Rough figures, taken from calculations and perturbed at random.

Approximate r²SCAN puts the E_seg (from bulk Si) for In in place of Ge or Si at the interface of Ge on Si(001) (0.84×10¹⁴ per cm²) at about -0.4 eV.
The approximate r²SCAN functional places the lowest obtained energy ΔE_min at 4.47 Å defect spacing and charge -2, measured from the closest-pair configuration for the C_O–Hf_Zr pair in monoclinic ZrO2 at -0.12 eV.
We report the approximate r²SCAN 3D migration energy Em (upper bound) for aluminum-vacancy-assisted migration of aluminum-site calcium in θ-Al2O3 (q = -4) (remark: r2SCAN's barrier changed by +0.33 eV from the smaller supercell to the larger, so it may not be converged in the cell's size) as about 3.24 eV.
The approximate r²SCAN result for the charge-state transition level (+1/-1) referenced to the VBM of C on O's site next to F on O's site in HfZrO4 (Pc, an ordered alloy) is 1.85 eV.
Entry for cubic lead sulfide (110) grown on cubic gadolinium gallium garnet (110) (remark: 4f levels left out): approximate r2SCAN+rVV10 with HSE06 band edges conduction-band edge of PbS above that of Gd3Ga5O12 = -1.59 eV.
For reference, the approximate HSE06 ΔE_seg (Si0.5Ge0.5 bulk → interface) for O_i at the Si0.5Ge0.5/Ge(001) heterointerface (at a coverage of 1.55 × 10¹⁴ atoms cm⁻²) (remark: the alloy is an ordered stand-in) is 0.00 eV.
Going by approximate HSE06, the pair binding energy (positive means attraction) for neutral pair from neutral constituents for a vacancy of Ge next to interstitial H in zinc-blende SiGe (F-43m, an ordered alloy) (remark: v_Ge–H_i(0) can rearrange into a lower defect; v_Ge(0) can rearrange into a lower defect) should be about 2.69 eV.
Within approximate r²SCAN, the lowest obtained energy ΔE_min at 3.26 Å defect spacing and charge -4, measured from the closest-pair configuration for the C_O–Mg_Hf pair in ferroelectric orthorhombic HfO2 comes to about -0.04 eV.
Result for substitutional Cd on the Ga or In site at the In0.5Ga0.5P/GaAs(001) heterointerface (at a coverage of 1.56 × 10¹⁴ atoms cm⁻²), approximate HSE06 level, ΔE_seg (GaAs bulk → interface): -0.1 eV.
In the case of the B_Ga–Mn_Ga pair in wurtzite GaN, the charge-state transition level (0/-1) referenced to the VBM from approximate r²SCAN is 1.6 eV.
Checked the approximate r²SCAN lowest obtained energy ΔE_min at 3.85 Å defect spacing and charge +2, measured from the closest-pair configuration for Ti on Al's site next to Zr on Al's site in α-Al2O3 (R-3c) and got -0.18 eV.
Within approximate dielectric-dependent hybrid + SOC, the conduction-band edge of SrSnO3 above that of BaHf0.5Ti0.5O3 for BaHf0.5Ti0.5O3/SrSnO3 on KNbO3(001) (remark: this method failed a lab check: barrier for electrons) comes to about -0.54 eV.
We report the approximate r2SCAN+rVV10 with HSE06 band edges conduction-band edge of BaZnOS above that of InSe for orthorhombic barium zinc oxysulfide (011) grown on rhombohedral indium monoselenide (0001) as about 2.88 eV.
Approximate HSE06 pair binding energy (positive means attraction) for neutral pair from neutral constituents for the Ge_Si–Na_i pair in α-quartz SiO2: 1.69 eV.
With the approximate HSE06 functional, the pair binding energy (positive means attraction) for Fermi energy at mid-gap for the Ga_Sn–Y_Sn pair in tetragonal SnO works out to about 0.37 eV.
Density functional theory with approximate HSE06 puts the highest solute-jump saddle-point energy Esp for S migration by the vacancy mechanism in MgO (Fm-3m, rock-salt, on O's site, paired with a vacancy of O, charge 0) at about 5.1 eV.
If you need the ΔE_seg (Si0.5Ge0.5 bulk → interface) for substitutional In on Ge or Si sites at the Si0.5Ge0.5/Si(110) interface (at a coverage of 1.19 × 10¹⁴ atoms cm⁻²) (remark: the alloy is an ordered stand-in), approximate r²SCAN gives about 0.0 eV.
With the approximate HSE06 + SOC functional, the conduction-band edge of In0.125Ga0.875As above that of In0.625Ga0.375As0.25P0.75 for In0.625Ga0.375As0.25P0.75/In0.125Ga0.875As on In0.625Ga0.375P(001) works out to -0.2 eV.
